Neural-network predictions (not simulated directly)

crystal, space group, case, method, result
Ba₄ZrAs₄, P4₂/nmc, for T = 300 K, ML-r2SCAN+rVV10, isotopically pure lattice thermal conductivity 1.23 W/(m K)
CaHgO2, R-3m, -, ML-r²SCAN, mean lattice thermal conductivity with one isotope of each element at 300 K by the Boltzmann equation in r2SCAN 17.0 W/(m K)
Ta₃Ni₅Sb₅, C2, for T = 300 K, ML-r2SCAN+rVV10, isotopically pure lattice thermal conductivity 8.6 W/(m K)
Al₂Be₂SiO₇, P23, -, ML-r²SCAN, mean lattice thermal conductivity with one isotope of each element at 300 K by the Boltzmann equation in r2SCAN 22.5 W/(m K)
CuCdMn₂O₆, R3̄c, for T = 300 K, ML-r2SCAN+U, isotopically pure lattice thermal conductivity 9.1 W/(m K)
AlZnCr₂S₅, C2/m, -, ML-r²SCAN, mean lattice thermal conductivity with one isotope of each element at 300 K by the Boltzmann equation in r2SCAN 8.9 W/(m K)
BaTh₂Se₅, P2₁/c, temperature: 300, ML-r2SCAN+rVV10, mean lattice thermal conductivity with one isotope of each element at 300 K by the Boltzmann equation in r2SCAN 1.22 W/(m K)
BaSrTiF₆, P2₁/c, for T = 300 K, ML-r2SCAN+U, isotopically pure lattice thermal conductivity 1.22 W/(m K)